Output of a DFT surrogate for known or invented materials (not calculations):

Q: What does ML-r²SCAN+rVV10 with HSE06 band edges give for an O$_{\mathrm{Te}}$ center in tin telluride (SnTe) (space group Pnma, No. 62) (in the growth that favours it most) (remark: further charges may be stable)?
A: The formation energy with Fermi level in mid gap is 1.15 eV.

Q: What does ML-r²SCAN+rVV10 with HSE06 band edges give for a Va$_{\mathrm{Pb}}$ center in MgPb$_4$Se$_5$ (space group I$\bar{4}$m2, No. 119) (in the growth that favours it most) (remark: further charges may be stable)?
A: The formation energy with Fermi level in mid gap is -0.13 eV.

Q: What does ML-r²SCAN+rVV10 with HSE06 band edges give for a K$_{\mathrm{Ba}}$ center in BaLuCuS$_3$ (space group Cmcm, No. 63) (in the growth that favours it most) (remark: further charges may be stable)?
A: The formation energy with Fermi level in mid gap is -0.49 eV.

Q: What does ML-r²SCAN with HSE06 band edges give for a La$_{\mathrm{Sr}}$ center in Sr$_3$MoO$_6$ (space group P2$_1$/c, No. 14) (in the growth that favours it most) (remark: further charges may be stable)?
A: The formation energy with Fermi level in mid gap is -1.48 eV.